- SrAg₂GeSe₃Te (P1): ML-r2SCAN and r2SCAN+rVV10 electronic polarizability 35.5 Å³ per formula unit
- Rb₂RhOCl₅ (Cmcm): ML-r2SCAN+rVV10 and HSE06 electronic polarizability 23.3 Å³ per formula unit
- Sr₃Ca₉As₄P₄ (Pnma): ML-DFT-r2SCAN electronic polarizability 76 Å³ per formula unit
- Na3InO4 (I4/mmm): ML-DFT-HSE06 electronic polarizability 9.7 Å³ per formula unit
- monoclinic UMo₅O₁₆: ML-r2SCAN+U and HSE06 electronic polarizability 42.8 Å³ per formula unit
- Ta₂Te₃O₁₁ (P2₁2₁2): ML-DFT-HSE06 electronic polarizability 30.2 Å³ per formula unit
- Y₂NdAlO₇ (Imma): ML-DFT-HSE06 electronic polarizability 16.3 Å³ per formula unit
- Ag2Hg7P8Br6 (C2/m): ML-DFT-r2SCAN electronic polarizability 64.0 Å³ per formula unit
- YVO3 (Pmm2): ML-DFT-HSE06 electronic polarizability 7.9 Å³ per formula unit
- Al₂GeTe (I4̄2d): ML-DFT-HSE06 electronic polarizability 18.8 Å³ per formula unit
- Y2InGaO6 (P21/c): ML-DFT-HSE06 electronic polarizability 14.1 Å³ per formula unit
- Sr₂Y₃Si₂O₈F₅ (Pba2): ML-DFT-HSE06 electronic polarizability 23.9 Å³ per formula unit
- Cu₅O₄ (Cmmm): ML-r2SCAN+U and HSE06 electronic polarizability 15.0 Å³ per formula unit
- ZrMo2Se4 (Cm): ML-r2SCAN and PBEsol+U electronic polarizability 31.3 Å³ per formula unit
- Sr2YSbO6 (I4/m): ML-DFT-HSE06 electronic polarizability 15.5 Å³ per formula unit
- As₃Sb₂Te₅ (I4̄3m): ML-DFT-HSE06 electronic polarizability 69 Å³ per formula unit